A fitted model's guesses (not first-principles results):

ML-HSE06 run on cubic calcium dichloride (CaCl2) (Fm-3m, no. 225), sulfur-for-chlorine substitution (remark: further charges may be stable) finished: (+/0) defect level above the top of the valence band = 2.02 eV
ML-r2SCAN run on (110) cubic LiTaOsSi surface (F-43m, no. 216) finished: surface formation energy = 2.42 J m⁻²
ML-r2SCAN run on (112) tetragonal CaPdAs surface (I41md, no. 109) finished: work function Φ = 3.97 eV
ML-r2SCAN run on cubic AcGaO3 (Pm-3m, no. 221) finished: low-frequency dielectric constant = 36.7